Surrogate-model predictions

Q: What does ML-predicted HSE06 give for S on O's site next to Si on O's site in α-Al2O3 (space group R-3c)?
A: The binding energy (positive if they attract) (between neutral defects) is 1.17 eV.